Estimated by a model fitted to DFT

formula & functional & W_sep [J/m^2] \\
\hline
R3̄c LaCuO₃(112̄0) deposited on Fm3̄m YPo(100) & ML-r2SCAN+rVV10 & 3.77 \\
P63/mmc Pt2B(0001) on Pm-3m Sc3InN(110) & ML-r2SCAN+rVV10 & 3.25 \\